Estimates, from a fitted model

Columns: ML-estimated direct gap E_g^d [electron-volts]; ML-estimated enthalpy of formation [eV per atom]; ML-estimated band gap [eV]
cubic Eu<sub>3</sub>Na<sub>2</sub>Sn<sub>2</sub>Se<sub>8</sub> (I-43d, no. 220): 1.71 -1.39 1.7
SnIrS: 1.25 -0.50 1.0
Gd<sub>0.92</sub>La<sub>0.08</sub>N: 1.25 -1.74 1.3
Ca<sub>2</sub>BiNbO<sub>6</sub>: 3.69 -2.71 3.1
Al0.21Ga0.79As: 1.76 -0.46 1.7
Ge<sub>0.204</sub>Al<sub>0.816</sub>In<sub>1.96</sub>Ga<sub>1.02</sub>P<sub>4</sub>: 2.18 -0.45 2.1
Ba<sub>3</sub>LaGdS<sub>6</sub>: 3.18 -2.39 2.8
Cd3AsBr3 (Pm-3m): 2.24 -0.75 2.1